Surrogate-model predictions

thorium mononitride (100) (Fm-3m)/zirconium disilicide (021) (Cmcm) interface | ML-r2SCAN+rVV10 | work of separation: 2.01 J/m2
thorium mononitride (100) (Fm-3m)/manganese sulfide (100) (Fm-3m) interface | ML-r2SCAN+rVV10 (remark: this method failed a lab check: work of separation) | work of separation: 1.92 J/m2
LaCd(111) (Pm-3m)/tantalum(110) (Im-3m) interface | ML-r2SCAN+rVV10 | work of separation: 2.47 J/m2
Fm-3m DyH2(111) on P-3m1 SrZn2P2(0001) | ML-r2SCAN+rVV10 (remark: this method failed a lab check: work of separation) | work of separation: 1.27 J/m2
Pm-3m LuPd(110) on Im-3m Ta(111) | ML-r2SCAN+rVV10 | work of separation: 3.05 J/m2
scandium monotelluride (10-13) (P63/mmc)/ruthenium(10-11) (P63/mmc) interface | ML-r2SCAN+rVV10 | work of separation: 3.21 J/m2
hafnium nitride (100) (Fm-3m)/titanium monoboride (001) (Pnma) interface | ML-r2SCAN+rVV10 | work of separation: 4.99 J/m2
indium(001) (I4/mmm)/NaHoS2(10-11) (R-3m) interface | ML-r2SCAN+rVV10 (remark: this method failed a lab check: work of separation) | work of separation: 0.6 J/m2
silver iodide (110) (F-43m)/indium monosulfide (100) (Pnnm) interface | ML-r2SCAN+rVV10 | work of separation: 0.15 J/m2
cobalt monogermanide (001) (C2/m)/lanthanum fluorosulfide (101) (P4/nmm) interface | ML-r2SCAN+rVV10 (remark: this method failed a lab check: work of separation) | work of separation: 1.64 J/m2
Pt5Se4(001) (P21/c)/thorium(111) (Fm-3m) interface | ML-r2SCAN+rVV10 | work of separation: 2.79 J/m2
silver pertechnetate (112) (I41/a)/cadmium chloride (0001) (R-3m) interface | ML-r2SCAN+rVV10 | work of separation: 0.23 J/m2
PrMg2(100) (Fd-3m)/Zr2Ni(110) (I4/mcm) interface | ML-r2SCAN+rVV10 | work of separation: 2.58 J/m2
barium(110) in contact with orthorhombic perovskite-structured sodium tantalate (010) | ML-r2SCAN+rVV10 (remark: this method failed a lab check: a work of adhesion's change between two substrates) | work of separation: 0.99 J/m2
FeAl3Si2(110) (Pbcn)/Ta3B2(110) (P4/mbm) interface | ML-r2SCAN+rVV10 | work of separation: 4.08 J/m2
Pnma NiGe(011) on P63/mmc Pt2B(0001) | ML-r2SCAN+rVV10 | work of separation: 2.94 J/m2
Li2PdO2(001) (Immm)/hexaindium heptasulfide (001) (P21/m) interface | ML-r2SCAN+rVV10 | work of separation: 0.63 J/m2
magnesium bismuthate (100) (P42/mnm)/gold(I) iodide (001) (P42/ncm) interface | ML-r2SCAN+rVV10 | work of separation: 0.3 J/m2
I41/amd ThCl4(001) on I-42m Cu2HgSiTe4(001) | ML-r2SCAN+rVV10 | work of separation: 0.3 J/m2
cerium(001) in contact with V-ended aluminium diboride-structured vanadium diboride (0001) | ML-r2SCAN+rVV10 (remark: this method has passed no lab check, and failed one on pairs that react) | work of separation: 3.18 J/m2
scandium dodecaboride (111) (Fm-3m)/tungsten disulfide (0001) (P63/mmc) interface | ML-r2SCAN+rVV10 (remark: this method failed a lab check: work of separation) | work of separation: 0.74 J/m2
Zn3Mo2O9(101) (P21/m)/cadmium sulfide (11-20) (P63mc) interface | ML-r2SCAN+rVV10 | work of separation: 0.51 J/m2
zirconium diboride (10-11) (P6/mmm)/NdMg2(100) (Fd-3m) interface | ML-r2SCAN+rVV10 | work of separation: 2.54 J/m2
Sr(111) on TiSi2(001) (C54 structure) | ML-r2SCAN+rVV10 (remark: this method has passed no lab check, and failed one on pairs that react) | work of separation: 1.55 J/m2
germanium telluride (110) (Fm-3m)/terbium oxytelluride (103) (I4/mmm) interface | ML-r2SCAN+rVV10 | work of separation: 0.58 J/m2
Fd-3m CoAl2O4(100) on R-3m CuCrO2(1-102) | ML-r2SCAN+rVV10 | work of separation: 1.97 J/m2
zirconium silicon selenide (001) (P4/nmm)/Bi2Al4O9(001) (Pbam) interface | ML-r2SCAN+rVV10 (remark: this method failed a lab check: work of separation) | work of separation: 0.28 J/m2
Pm-3m BaSnO3(110) on P-3m1 Ba3MgNb2O9(11-20) | ML-r2SCAN+rVV10 | work of separation: 2.42 J/m2
trimolybdenum silicide (110) (Pm-3n)/red lead (100) (Pbam) interface | ML-r2SCAN+rVV10 (remark: this method failed a lab check: work of separation) | work of separation: 3.21 J/m2
terbium(10-10) (P63/mmc)/gallium nitride (11-20) (P63mc) interface | ML-r2SCAN+rVV10 (remark: this method failed a lab check: work of separation) | work of separation: 3.05 J/m2
Nb21S8(110) (I4/m)/tantalum nitride (11-20) (P-6m2) interface | ML-r2SCAN+rVV10 | work of separation: 4.35 J/m2
scandium diboride (11-20) (P6/mmm)/barium zinc oxysulfide (010) (Cmcm) interface | ML-r2SCAN+rVV10 (remark: this method failed a lab check: work of separation) | work of separation: 0.87 J/m2